Predictions of a model fitted to DFT for known or invented materials (not simulated directly)

We ran ML-r²SCAN on W3Zr2Si (space group P4332) and found that its modulus of rigidity (G) is 85 GPa.

We ran ML-r²SCAN on Al4AgInLa2 (space group Amm2) and found that its modulus of rigidity (G) is 42.4 GPa.

When SnAl2Pt9 (space group P4/mmm) is calculated with ML-r²SCAN, the modulus of rigidity (G) is 88 GPa.

When Ba2NiH5 (space group P4/nmm) is calculated with ML-r²SCAN, the modulus of rigidity (G) is 22.1 GPa.

When FeIn7Y8O24 (space group R3c) is calculated with ML-r2SCAN+rVV10, the modulus of rigidity (G) is 64 GPa.

We ran ML-r²SCAN on W2IrNb (space group C2) and found that its modulus of rigidity (G) is 129 GPa.

When Fe2Zn8Hf5Li5 (space group P-4b2) is calculated with ML-r²SCAN, the modulus of rigidity (G) is 45.4 GPa.

We ran ML-r2SCAN+rVV10 on Sc5As3C4 (space group P4/mbm) and found that its modulus of rigidity (G) is 65 GPa.